Estimates from a network trained on simulations for materials that may not exist (not first-principles results).

Within ML-r2SCAN+rVV10, the palladium (111)–monolayer molybdenum diselenide interface is found to have a unrelaxed work of separation of 1.32 J/m².

Within ML-r2SCAN+rVV10, the vanadium (110)–monolayer WSSe (Se side down) interface is found to have a unrelaxed work of separation of 1.49 J/m².